- La$_{3}$WO$_{7}$ [Cmcm, No. 63]: ML-r2SCAN+U c-axis hole mass m$_{h}$,c 4.1 m_0